Surrogate-model predictions

[surrogate r2SCAN+rVV10] Be(0001) on top of B-type pentoxide-structured Ta2O5(111) (remark: this method failed a lab check: a work of adhesion's change between two substrates): work of separation W_sep = 0.73 J/m²
[surrogate r2SCAN+rVV10] I4/mcm Nb5Si3(101) on Pnnm RuP2(010) (remark: this method failed a lab check: work of separation): work of separation W_sep = 3.61 J/m²
[surrogate r2SCAN+rVV10] Pnma Pt2Ge3(100) on top of R-3m Pt2Te3(0001): work of separation W_sep = 1.13 J/m²
[surrogate r2SCAN+rVV10] R-3m Bi(0001) on top of P-3m1 SrMg2Sb2(0001) (remark: this method failed a lab check: work of separation): work of separation W_sep = 0.58 J/m²
[surrogate r2SCAN+rVV10] Sr(111) on top of rock salt-structured CaO(001) (remark: this method failed a lab check: a work of adhesion's change between two substrates): work of separation W_sep = 0.36 J/m²
[surrogate r2SCAN+rVV10] Rh(111) on V2O5(001) (shcherbinaite structure) (remark: this method failed a lab check: a work of adhesion's change between two substrates): work of separation W_sep = 1 J/m²
[surrogate r2SCAN+rVV10] P63/mmc Tc(10-10) on top of Pm-3m BaSnO3(110) (remark: this method failed a lab check: work of separation): work of separation W_sep = 2.43 J/m²
[surrogate r2SCAN+rVV10] P63/mmc Ti2GaN(0001) on top of P63/mmc Ti2InN(0001): work of separation W_sep = 5.1 J/m²
[surrogate r2SCAN+rVV10] Pm-3m ZrRh3(111) on P21 Te2O5(001) (remark: this method failed a lab check: work of separation): work of separation W_sep = 1.99 J/m²
[surrogate r2SCAN+rVV10] Fm-3m Au(100) on F-43m YPtSb(100) (remark: this method failed a lab check: work of separation): work of separation W_sep = 2.28 J/m²
[surrogate r2SCAN+rVV10] Pt3Sn(111) on top of calcite-structured CaCO3(10−14) (remark: this method failed a lab check: a work of adhesion's change between two substrates): work of separation W_sep = 0.66 J/m²
[surrogate r2SCAN+rVV10] P63/mmc AuSn(10-10) on top of P42/mnm IrO2(110): work of separation W_sep = 1.63 J/m²